Read every value below as a machine-learned estimate of what the stated method would give, not as a calculation or measurement. Some random noise has been added.

Note on an overlayer of Pt(111) on PdCoO2(01-12) (delafossite type) with manganese at a dose of 1.3e15 cm^-2 at the buried interface (remark: this method has passed no lab check, and failed one on pairs that react): impurity-modified work of separation with ML-estimated r2SCAN+rVV10 is about 3.4 J m-2.
The value we adopt for the ML-estimated r2SCAN+rVV10 film-substrate work of separation (including relaxation, with the impurity remaining on the surface where it is more stable) of the interface between Li(110) and ZnO(10-10) (wurtzite type) containing chromium at a dose of 6.0e14 cm^-2 (remark: this method failed a lab check: a work of adhesion's change between two substrates) is 2.1 J m-2.
Density functional theory with ML-estimated DFT-r2SCAN puts the relaxed adhesion energy (work per area to split the interface, minimized over which surface keeps the impurity) for the Ag(111)/OsO2(101) (rutile type) junction incorporating oxygen at an areal density of 11.3 nm^-2 (remark: not checked against measurements) at 1.1 J m-2.
[ML-estimated DFT-r2SCAN] The relaxed work of separation for the Rh(111)/Si3N4(0001) (α-silicon nitride structure) boundary decorated with fluorine at a coverage of 1/3 ML (remark: not checked against measurements) is 0.17 J m-2.
Within ML-estimated r2SCAN+rVV10, the relaxed work of separation (cost per unit area of detaching the film, with the impurity on the more favourable face) for Rh(111) deposited over 0.11 ML of nitrogen on Ti-terminated Ti3SiC2(0001) (312 MAX type) (remark: this method has passed no lab check, and failed one on pairs that react) comes to about 5.3 J m-2.
ML-estimated DFT-r2SCAN relaxed work of separation for Ti-terminated Ti5Si3(0001) (Mn5Si3 type) coated with Ag(001), with an amount of aluminum equivalent to 1/2 ML at the boundary (remark: not checked against measurements): about 2.1 J m-2.
The relaxed work of separation (impurity left on the energetically preferred surface) obtained with ML-estimated r2SCAN+rVV10 for the interface between TiN(001) and Ta-terminated Ta2AlC(0001) (211 MAX type) containing oxygen at a coverage of 0.59 ML (remark: this method has passed no lab check, and failed one on pairs that react) is 1.2 J m-2.
Entry for GeO2(110) (rutile structure) covered first with hydrogen at an areal density of 9.8 nm^-2 and then with Os(0001) (remark: this method failed a lab check: a work of adhesion's change between two substrates): ML-estimated r2SCAN+rVV10 relaxed work of separation (cost per unit area of detaching the film, with the impurity on the more favourable face) = 0.3 J m-2.
For reference, the ML-estimated DFT-r2SCAN work of separation for the Re(0001)/ZnO(10-10) (wurtzite type) interface after the addition of 9.0 hydrogen atoms per square nanometre (remark: not checked against measurements) is about 0.8 J m-2.
The ML-estimated r2SCAN+rVV10 result for the interfacial work of separation (both surfaces relaxed, impurity retained by the one that binds it more strongly) of an interface holding boron at 4.0 atoms per nm² between Os(0001) and Nb2O5(111) (B-type pentoxide type) (remark: this method failed a lab check: a work of adhesion's change between two substrates) is 1.63 J m-2.
We report the ML-estimated r2SCAN+rVV10 relaxed work of adhesion for Sn(100) bonded to ZrSiO4(101) (zircon type) with 10.8 atoms/nm² of fluorine in between (remark: this method failed a lab check: a work of adhesion's change between two substrates) as about 1.96 J m-2.
